MgMnCr2O8 (P-3m1, trigonal) by ML-r2SCAN+U -> Poisson ratio 0.32
Zr8Fe3Ag (P4/mmm, tetragonal) by ML-r²SCAN -> Poisson ratio 0.34
Zn3RhIn5 (R3m, rhombohedral) by ML-r²SCAN -> Poisson ratio 0.34
Co2Ga (Pnma, orthorhombic) by ML-r²SCAN -> Poisson ratio 0.32
Cs2NaFeBr6 (Fm-3m) by ML-r2SCAN+U+rVV10 -> Poisson ratio 0.25
Sr2AlSi (R3m, rhombohedral) by ML-r2SCAN+rVV10 -> Poisson ratio 0.23
TbAu4Ga (P212121, orthorhombic) by ML-r²SCAN -> Poisson ratio 0.39
Ag2CdTiS4 (P21/c, monoclinic) by ML-r2SCAN+rVV10 -> Poisson ratio 0.40
MnIn2O2S2 (P1, triclinic) by ML-r2SCAN+rVV10 -> Poisson ratio 0.33
ScIrSi (P213) by ML-r²SCAN -> Poisson ratio 0.40
SrRu2Ga5 (Immm, orthorhombic) by ML-r²SCAN -> Poisson ratio 0.29
C11H12NO5P (P21, monoclinic) by ML-r2SCAN+rVV10 -> Poisson ratio 0.30
CuPdSbSe3 (P212121) by ML-r2SCAN+rVV10 -> Poisson ratio 0.31
K3SbN3OF19 (P-1, triclinic) by ML-r2SCAN+rVV10 -> Poisson ratio 0.32
ZnGaSbSe (R3m, rhombohedral) by ML-r2SCAN+rVV10 -> Poisson ratio 0.27
NiCu3Ca6 (P3m1, trigonal) by ML-r²SCAN -> Poisson ratio 0.29
La6RhC (C2/m) by ML-r2SCAN+rVV10 -> Poisson ratio 0.29
Y3AsS6 (Cmc21, orthorhombic) by ML-r2SCAN+rVV10 -> Poisson ratio 0.31
Y6GeTe2S3 (C2/m, monoclinic) by ML-r²SCAN -> Poisson ratio 0.24
PdFeTa4O12 (Cmmm, orthorhombic) by ML-r2SCAN+U -> Poisson ratio 0.33
Sc4SrCu5 (P4/mmm) by ML-r²SCAN -> Poisson ratio 0.29
BaLaCu2Ge2 (P-3m1, trigonal) by ML-r²SCAN -> Poisson ratio 0.27
Sc3PtGa2 (Pnma, orthorhombic) by ML-r²SCAN -> Poisson ratio 0.29
YMg3Zn8 (R3m, rhombohedral) by ML-r²SCAN -> Poisson ratio 0.26
Zr2VMnSn2 (P-4m2, tetragonal) by ML-r²SCAN -> Poisson ratio 0.29
Y5Sn3Mg (P63/mcm) by ML-r²SCAN -> Poisson ratio 0.23
Y2LaIn (P4/mmm, tetragonal) by ML-r²SCAN -> Poisson ratio 0.23
Y2Rh2Sn (C2/c, monoclinic) by ML-r²SCAN -> Poisson ratio 0.36
Li5(PO4)Te (P4/nmm) by ML-r²SCAN -> Poisson ratio 0.23
AuAsS4 (P-1, triclinic) by ML-r2SCAN+rVV10 -> Poisson ratio 0.29
sodium calcium pyrophosphate (P-1, triclinic) by ML-r²SCAN -> Poisson ratio 0.27
La4SbSeV2 (R-3m) by ML-r2SCAN+rVV10 -> Poisson ratio 0.29